Estimated by a model fitted to DFT

compound & method & ideal work of separation [J/m²] \\
\hline
hexagonal La(0001) grown on fcc Al(111) & ML-estimated r2SCAN+rVV10 & 2.21 \\